- KSmCdS3 (Cmcm): ML-r2SCAN mean lattice thermal conductivity with one isotope of each element at 300 K by the Boltzmann equation in r2SCAN 1.28 W/(m K)
- rhombohedral Li4OF2 (#166), temperature: 300: ML-r2SCAN mean lattice thermal conductivity with one isotope of each element at 300 K by the Boltzmann equation in r2SCAN 6.6 W/(m K)
- trigonal Cr2HgO4 (#164), temperature: 300: ML-r2SCAN mean lattice thermal conductivity with one isotope of each element at 300 K by the Boltzmann equation in r2SCAN 27.1 W/(m K)
- Tm2BiAs3Se9S3 (R-3), temperature: 300: ML-r²SCAN+rVV10 mean lattice thermal conductivity with one isotope of each element at 300 K by the Boltzmann equation in r2SCAN 0.61 W/(m K)